These calculated values have been blurred a little, so none is exact

## HfSiO4 in I41/amd, Au migration by the interstitial mechanism, zircon-type, charge -1
approximate r2SCAN results
activation energy for migration (along [0 0 1]): 0.58 eV

## SiC, Ga on interstitial sites [+3], 4H
approximate HSE06 results
energy barrier for diffusion (excluding formation) (within the (0 0 1) plane): 1.59 eV

## zinc-blende CdTe, Mo interstitial, q = +1, unpaired electrons: 5
approximate r2SCAN results
activation energy for migration (in all three dimensions): 0.03 eV

## quartz-type GeO2, diffusing Cl interstitials carrying total charge +1
approximate r2SCAN results
hopping barrier for long-range diffusion (along [0 0 1]): 1.22 eV